# Neural-network predictions for known or invented materials (not calculations)

According to ML-r²SCAN, SrPdAl2Si2 in P-3m1 has a transverse acoustic velocity of 3.12 km s⁻¹.